Surrogate-model predictions for materials that may not exist

Sc2Zn3Si2Ag8Pd2 (space group R3m) | ML-r²SCAN | shear modulus 29.9 GPa
Ca3Mg7Ag4 (space group C2/m) | ML-r²SCAN | shear modulus 16.1 GPa
Sr6In10Ga2Sn5 (space group Cmcm) | ML-r²SCAN | shear modulus 19.8 GPa
ZrNiIrZn (space group F-43m) | ML-r²SCAN | shear modulus 31.5 GPa
AlTi2VO6 (space group P1) | ML-r2SCAN+U | shear modulus 96 GPa
Zr3(GaO3)4 (space group C2) | ML-r²SCAN | shear modulus 74 GPa
Cs2IrO2F4 (space group C2/m) | ML-r²SCAN | shear modulus 9.3 GPa
ordered PtMg1.5Zn1.5 (space group Pmmm) | ML-r²SCAN | shear modulus 40.8 GPa